Estimates for ideal, clean interfaces

P-31m BaSb2O6(11-20) on I-42d AgAlTe2(110) was studied in ML-r²SCAN+rVV10, where its ideal work of separation (W_sep) equals 1.15 J m-2.

Within ML-r²SCAN+rVV10, a film of SiSe2(100) on As2Te3(100) is found to have an ideal work of separation (W_sep) of 0.17 J m-2.

Within ML-r²SCAN+rVV10, a film of VTc(110) on BeO(11-20) (remark: this method failed a lab check: work of separation) is found to have an ideal work of separation (W_sep) of 1.23 J m-2.

Within ML-r²SCAN+rVV10, Zn(0001) on TiSi-ended Ti5Si3(0001) (Mn5Si3 structure) (remark: this method has passed no lab check, and failed one on pairs that react) is found to have a separation work of 2.23 J m-2.

Pm-3m HoTl(110) on Cmcm DyCl3(001) was studied in ML-r²SCAN+rVV10 (remark: this method failed a lab check: work of separation), where its ideal work of separation (W_sep) equals 1.02 J m-2.

Cmcm YGe3(010) on R-3m KNdS2(10-14) was studied in ML-r²SCAN+rVV10 (remark: this method failed a lab check: work of separation), where its ideal work of separation (W_sep) equals 1.01 J m-2.

Within ML-r²SCAN+rVV10, a film of V2AlC(0001) on trigonal GeO2(01-11) (remark: this method failed a lab check: work of separation) is found to have an ideal work of separation (W_sep) of 3.75 J m-2.

Within ML-r²SCAN+rVV10, Pm-3m LaZn(100) on Pm-3m BaSnO3(100) (remark: this method failed a lab check: work of separation) is found to have an ideal work of separation (W_sep) of 3.4 J m-2.